Throughout this document, values are a machine-learned model's estimates of what the named functional would produce, not calculations or measurements. Some random noise has been added.

ML-predicted r2SCAN relaxed interfacial work of separation for the interface between Ga(010) and fluorite-type ThO2(110) containing 0.58 ML of Mg (remark: not checked against measurements): 1.21 J/m2.
At the ML-predicted HSE06 level, the pair binding energy (energy of the isolated neutral defects minus that of the neutral pair) for Na on the Ge sublattice adjacent to a single Se atom replacing O in GeO2 (P3121) is 3.9 eV.
Density functional theory with ML-predicted HSE06 puts the defect-pair binding energy for the nearest-neighbour configuration of B occupying one La site and Y substituting for La in La2O3 (remark: all defects neutral) at 1.03 eV.
The table lists the ML-predicted r2SCAN interfacial dopant segregation energy for the Zr_i defect at the SiGe(001) face beneath a layer of VGe2 (remark: an idealized interface) as -3.1 eV.
Density functional theory with ML-predicted HSE06 puts the neutral-pair binding energy for SiGe, ordered as zinc blende (the real alloy is random) containing interstitial Mn and the Cd_Ge substitutional defect as nearest neighbours at about 2.1 eV.
The predicted binding energy (separated minus paired, all defects neutral) for the Ru interstitial directly beside Pt occupying one Si site in Si (Fd-3m), using ML-predicted HSE06, is 2.0 eV.
At the ML-predicted r2SCAN level, the segregation energy for an interface between Ti and SiGe(110) containing interstitial B (remark: an idealized interface) is -2.95 eV.
ML-predicted r2SCAN | Ag(111) deposited over 2.6 H atoms per square nanometre on Ca-ended CaTiO3(010) (orthorhombic perovskite structure) (remark: not checked against measurements) | relaxed work of separation (impurity left on the energetically preferred surface) | about 0.6 J/m²
The ML-predicted HSE06 value of the binding energy (cost of moving the two defects far apart, all species neutral) for LaAlO3 (R-3c) with Zr on the La sublattice sitting right next to Nb substituting for La is 0.3 eV.
For the ScAl3/SiGe(001) interface with the Ag interstitial (remark: an idealized interface), the segregation energy (best interface site versus semiconductor bulk, negative values favour pile-up) expected from ML-predicted r2SCAN is -2.87 eV.
Result for the Bi(0001)/MoSi2(110) (molybdenum disilicide structure) boundary decorated with B at a dose of 2.4e14 cm^-2 (remark: this method has passed no lab check, and failed one on pairs that react), ML-predicted r2SCAN+rVV10 level, relaxed interfacial work of separation: 1.0 J/m².
This section concerns In(101) on Nb-ended 211 MAX-type Nb2AlC(0001) with Si impurities at 2.7e14 cm⁻² between them (remark: this method has passed no lab check, and failed one on pairs that react), whose relaxed work of separation (cost per unit area of detaching the film, with the impurity on the more favourable face) in ML-predicted r2SCAN+rVV10 is 2.9 J/m2.
ML-predicted HSE06 | one vanadium atom in place of a host Al atom next to interstitial Ta in LaAlO3 (remark: all defects neutral) | defect-pair binding energy | 3.2 eV
Note on Bi on the O sublattice paired with one Ti atom in an interstitial position at nearest-neighbour distance in HfZrO4 (Pc) (remark: all defects neutral): pair binding energy with ML-predicted HSE06 is about 2.1 eV.
When an extra Zn atom between lattice sites and S at an interstitial site side by side in silicon is treated with ML-predicted HSE06, the neutral-pair binding energy is 1.33 eV.
ML-predicted r2SCAN puts the interface segregation energy (lowest-energy interface site minus semiconductor bulk site) for Sb substituting for Ge at the plane of contact between Li and Ge(001) (remark: an idealized interface) at about -1.5 eV.
